Machine-learning estimates for real and hypothetical materials (not simulated directly)

amorphous Ni0.67Zr0.15B0.18
functional: ML-r2SCAN
remark: a learned potential made the glass; the modulus is about 15% above a fully relaxed glass's
modulus of elasticity: 134 GPa